amorphous SiO<sub>2</sub> with a Re<sub>3</sub>Ta metal gate by ML-r2SCAN (remark: a learned potential made the glass; this method failed a lab check) => effective work function 4.17 eV
amorphous HfO<sub>2</sub> with a Mg<sub>3</sub>Mo metal gate by ML-r2SCAN (remark: a learned potential made the glass; this method failed a lab check) => effective work function 3.30 eV
CoTi on amorphous HfSiO4 by ML-r2SCAN (remark: a learned potential made the glass; this method failed a lab check) => effective work function 3.98 eV
amorphous HfO<sub>2</sub> with a crystalline ScTaN<sub>2</sub> metal gate, with 2 interfacial O atoms per nm² by ML-r2SCAN (remark: a learned potential made the glass; this method failed a lab check) => effective work function 4.01 eV
amorphous ZrO<sub>2</sub> with a crystalline TaYN<sub>2</sub> metal gate, with 4.5 interfacial O atoms per nm² by ML-r2SCAN (remark: a learned potential made the glass; this method failed a lab check) => effective work function 3.64 eV
amorphous HfO<sub>2</sub> with a crystalline HfTiC<sub>2</sub> metal gate by ML-r2SCAN (remark: a learned potential made the glass; this method failed a lab check) => effective work function 4.69 eV
amorphous ZrO<sub>2</sub> with a crystalline Ti metal gate, with 7 interfacial O atoms per nm² by ML-r2SCAN (remark: a learned potential made the glass; this method failed a lab check) => effective work function 3.60 eV
amorphous HfSiO<sub>4</sub> with a crystalline ZnSc metal gate, with 7 interfacial O atoms per nm² by ML-r2SCAN (remark: a learned potential made the glass; this method failed a lab check) => effective work function 3.80 eV
TiPt on amorphous Al2O3 by ML-r2SCAN (remark: a learned potential made the glass; this method failed a lab check) => effective work function 4.06 eV
amorphous HfO<sub>2</sub> with a crystalline Ti<sub>3</sub>MoN<sub>4</sub> metal gate by ML-r2SCAN (remark: a learned potential made the glass; this method failed a lab check) => effective work function 3.76 eV
PdZr on amorphous HfSiO4 with 4.5 O/nm² between them by ML-r2SCAN (remark: a learned potential made the glass; this method failed a lab check) => effective work function 4.18 eV
crystalline In3Fe on amorphous ZrO2 by ML-r2SCAN (remark: a learned potential made the glass; this method failed a lab check) => effective work function 4.04 eV
amorphous HfO<sub>2</sub> with an AgMo metal gate by ML-r2SCAN (remark: a learned potential made the glass; this method failed a lab check) => effective work function 3.86 eV
crystalline Ga3FeN4 on amorphous HfO2 by ML-r2SCAN (remark: a learned potential made the glass; this method failed a lab check) => effective work function 4.14 eV
amorphous HfSiO<sub>4</sub> with a crystalline Cu<sub>3</sub>Hf metal gate by ML-r2SCAN (remark: a learned potential made the glass; this method failed a lab check) => effective work function 4.06 eV
amorphous Al<sub>2</sub>O<sub>3</sub> with a Sr<sub>3</sub>Ca metal gate by ML-r2SCAN (remark: a learned potential made the glass; this method failed a lab check) => effective work function 3.26 eV
amorphous HfO<sub>2</sub> with a crystalline TiWN<sub>2</sub> metal gate, with 4.5 interfacial O atoms per nm² by ML-r2SCAN (remark: a learned potential made the glass; this method failed a lab check) => effective work function 4.89 eV
amorphous ZrO<sub>2</sub> with an Os<sub>3</sub>Lu metal gate by ML-r2SCAN (remark: a learned potential made the glass; this method failed a lab check) => effective work function 3.85 eV
amorphous Al<sub>2</sub>O<sub>3</sub> with a La<sub>3</sub>Mg metal gate by ML-r2SCAN (remark: a learned potential made the glass; this method failed a lab check) => effective work function 3.40 eV
amorphous HfSiO<sub>4</sub> with a crystalline Ti<sub>3</sub>AlN<sub>4</sub> metal gate, with 7 interfacial O atoms per nm² by ML-r2SCAN (remark: a learned potential made the glass; this method failed a lab check) => effective work function 5.70 eV
amorphous Al<sub>2</sub>O<sub>3</sub> with a crystalline Lu metal gate by ML-r2SCAN (remark: a learned potential made the glass; this method failed a lab check) => effective work function 3.32 eV
amorphous ZrO<sub>2</sub> with an Ir<sub>3</sub>Re metal gate by ML-r2SCAN (remark: a learned potential made the glass; this method failed a lab check) => effective work function 4.70 eV
amorphous HfO<sub>2</sub> with a Pd<sub>3</sub>Cr metal gate, with 4.5 interfacial O atoms per nm² by ML-r2SCAN (remark: a learned potential made the glass; this method failed a lab check) => effective work function 5.32 eV
amorphous Al<sub>2</sub>O<sub>3</sub> with an IrRu metal gate, with 7 interfacial O atoms per nm² by ML-r2SCAN (remark: a learned potential made the glass; this method failed a lab check) => effective work function 6.20 eV
amorphous HfO<sub>2</sub> with an AuNb metal gate, with 2 interfacial O atoms per nm² by ML-r2SCAN (remark: a learned potential made the glass; this method failed a lab check) => effective work function 4.32 eV
amorphous Al<sub>2</sub>O<sub>3</sub> with a crystalline PdRh metal gate by ML-r2SCAN (remark: a learned potential made the glass; this method failed a lab check) => effective work function 5.20 eV
IrMg on amorphous Al2O3 by ML-r2SCAN (remark: a learned potential made the glass; this method failed a lab check) => effective work function 3.43 eV
amorphous HfO<sub>2</sub> with a CoZr metal gate, with 2 interfacial O atoms per nm² by ML-r2SCAN (remark: a learned potential made the glass; this method failed a lab check) => effective work function 3.65 eV
CrBe on amorphous HfO2 by ML-r2SCAN (remark: a learned potential made the glass; this method failed a lab check) => effective work function 3.78 eV
amorphous SiO<sub>2</sub> with an Al<sub>3</sub>Pt metal gate by ML-r2SCAN (remark: a learned potential made the glass; this method failed a lab check) => effective work function 3.94 eV
crystalline Zr3CrN4 on amorphous Al2O3 with 7 O/nm² between them by ML-r2SCAN (remark: a learned potential made the glass; this method failed a lab check) => effective work function 5.08 eV
amorphous Al<sub>2</sub>O<sub>3</sub> with a Pb<sub>3</sub>Mo metal gate, with 7 interfacial O atoms per nm² by ML-r2SCAN (remark: a learned potential made the glass; this method failed a lab check) => effective work function 4.80 eV